Estimates, from a fitted model

For each compound: ML-estimated compression modulus [gigapascals]; ML-estimated point of fusion [K]; ML-estimated shear modulus [GPa]
CsOK, 25 850 8
PrAg₂.₂Ge₁.₉₈S₀.₀₂, 80 1400 40
Ba₂Bi₂CaCu₂O₈, 65 1400 41
La2Fe4O9, 140 1800 56
Ba0.92Ni4Sb5.1Sn6.9, 80 1100 43
YFe7O12, 200 1800 79
GeTi₃, 120 1900 62
CsRe2O6, 140 1500 68
As₂Cr, 120 1300 80
ErTi, 62 1600 31
AlEu₂Ni₉, 130 1600 59
AgS2Tb, 64 1500 25
La₀.₆₅Ca₀.₃₅MnO₃, 150 1900 79
CoCrN₂, 240 1800 110
F₄NaRh, 57 970 26
BaCo2Sb2, 56 1400 33